Crystal & Space group & System & Method & Remark & Result \\
\hline
amorphous Al71As21Pu8 oxide & - & - & ML-r²SCAN & a learned potential made the glass & predicted gap with tail states 3.32 eV \\
cubic ScPdBi & F-43m & interstitial hydrogen, growth conditions giving the lowest defect formation energy & ML-r2SCAN with HSE06 band edges & further charges may be stable & formation energy with Fermi level in mid gap 1.51 eV \\
In0.5625Ga0.4375As/GaSb on In0.625Al0.375As(001) & - & - & ML-HSE06+SOC & this method failed a lab check & electron barrier from the first layer into the second 0.91 eV \\
orthorhombic ScPtGa(101) surface & Pnma & - & ML-r²SCAN & - & adsorption energy of COOH by r2SCAN -1.99 eV \\